Estimates for ideal, clean interfaces

Fm-3m HgPo(110) on P-31m SrSb2O6(10-11) / ML-predicted r2SCAN+rVV10 (remark: this method failed a lab check: work of separation) / separation work: 0.58 J/m²
P63mc MoN (10-10) grown on Pm-3m Ti3InN (100) / ML-predicted r2SCAN+rVV10 / separation work: 4.3 J/m²
Pm-3m Ca3BiN (100) grown on Fm-3m Ar (111) / ML-predicted r2SCAN+rVV10 / separation work: 0.13 J/m²
I4/mmm K2UO4(001) on I4/mmm Sr2TiO4(001) / ML-predicted r2SCAN+rVV10 / separation work: 0.42 J/m²
R-3 MnTiO3 (0001) grown on Pnma GdAlO3 (110) / ML-predicted r2SCAN+rVV10 / separation work: 2.02 J/m²
Os (0001) coating on brookite-structured TiO2 (001) / ML-predicted r2SCAN+rVV10 (remark: this method failed a lab check: a work of adhesion's change between two substrates) / ideal work of separation (W_sep): 1.48 J/m²
I4/mmm Pt2Si (112) grown on P21/c Co2Al9 (101) / ML-predicted r2SCAN+rVV10 / separation work: 3.2 J/m²
I4/mcm CoSn2(101) on P4/mmm BaNb4O6(001) / ML-predicted r2SCAN+rVV10 / separation work: 0.96 J/m²
Fm-3m BaSe (100) grown on P4/nmm NdOCl (001) / ML-predicted r2SCAN+rVV10 / separation work: 0.26 J/m²
Fm-3m Al (100) grown on Cmcm NbB (001) / ML-predicted r2SCAN+rVV10 / separation work: 3.68 J/m²
I-4 Cu2ZnSnS4 (001) grown on Cmc21 Rb2Se3 (010) / ML-predicted r2SCAN+rVV10 / separation work: 0.77 J/m²
P6/mmm MgB2 (10-11) grown on Fd-3m NdMg2 (110) / ML-predicted r2SCAN+rVV10 / separation work: 2.29 J/m²
R-3m Ti8C5 (01-12) grown on F-43m LuNiSb (100) / ML-predicted r2SCAN+rVV10 (remark: this method failed a lab check: work of separation) / separation work: 2.42 J/m²
Pm-3m SrMg (110) grown on Pnma SrNbO3 (010) / ML-predicted r2SCAN+rVV10 / separation work: 1.38 J/m²
Zn (0001) coating on Ca-terminated CaZrO3 (010) / ML-predicted r2SCAN+rVV10 (remark: this method failed a lab check: a work of adhesion's change between two substrates) / ideal work of separation (W_sep): 0.85 J/m²
Im-3m Cs (111) grown on Fm-3m VN (100) / ML-predicted r2SCAN+rVV10 / separation work: 0.49 J/m²